Estimated by a model fitted to DFT

compound, space group, system, functional, result
polar orthorhombic HfO2, -, Sr_Hf substitutional defect directly beside substitutional Lu on the Hf site, ML-estimated HSE06, charge-neutral pair binding energy 0.54 eV
3C-SiC, F-43m, Ti occupying one C site and O at an interstitial site side by side, ML-estimated HSE06, pair binding energy (Ti_C(+1) + O_i(0) → Ti_C–O_i(+1)) 1.26 eV